{"compound": "Sr3Li4Ge2N6", "space_group": "Cm", "method": "ML-r2SCAN shifted to the HSE06 gap", "real part of the refractive index for E ∥ c at 589 nm": 2.26}
{"compound": "NpHfO5", "space_group": "C2/c", "method": "ML-r2SCAN shifted to the HSE06 gap", "real part of the refractive index for E ∥ c at 589 nm": 2.18}
{"compound": "Cs2TaBr2Cl4", "space_group": "P63cm", "method": "ML-r2SCAN+rVV10 shifted to the HSE06 gap", "real part of the refractive index for E ∥ c at 589 nm": 1.81}
{"compound": "TaAsO4", "space_group": "C2/m", "method": "ML-r2SCAN shifted to the HSE06 gap", "real part of the refractive index for E ∥ c at 589 nm": 2.09}